Surrogate-model predictions for possibly hypothetical materials (not simulated directly).

When InMgSc6 (P4/mmm) is calculated with ML-DFT-r2SCAN, the interband ε2 (1.25 eV) is 28.4.